Machine-learning estimates for possibly hypothetical materials.

triclinic AuB$_{16}$Bi$_{8}$O$_{48}$Sc$_{7}$ [P$\bar{1}$]; ML-r2SCAN; estimated band gap: 1.49 eV
Hg$_{0.6875}$Cd$_{0.0625}$Mg$_{0.25}$S$_{0.6875}$Te$_{0.3125}$/GaAsSb (Sb content 56.25%) heterojunction, strained to Si$_{0.75}$Ge$_{0.25}$ (110); ML-HSE06 with spin–orbit coupling (remark: this method failed a lab check); electron barrier from the first layer into the second: 0.77 eV
triclinic La$_{2}$Mg$_{13}$ [P$\bar{1}$]; ML-r2SCAN; formation energy: -0.03 eV per atom
tetragonal AlO$_{4}$Ta [I4$_{1}$md], $\mathrm{W_{Ta}}$ center; ML-HSE06 (remark: further charges may be stable); transition level above valence band (+1/0): 2.67 eV
CoFeIn2O6 [P3m1]; ML-r²SCAN+U+rVV10; electron effective mass: 7.5 electron masses
a-(Al$_{2}$O$_{3}$)$_{0.408}$(SiO$_{2}$)$_{0.366}$(TiO$_{2}$)$_{0.225}$; ML-r2SCAN (remark: a learned potential made the glass); formation energy: -3.07 eV/atom
MnNiCuIr [Pm]; ML-r2SCAN; formation energy: -0.14 eV per atom
Sr$_{3}$V$_{2}$O$_{8}$ (0001) contacted by Ni$_{2}$Si (001); ML-r²SCAN+rVV10 with HSE06 band edges (remark: this method failed a lab check); electron barrier: 0.85 eV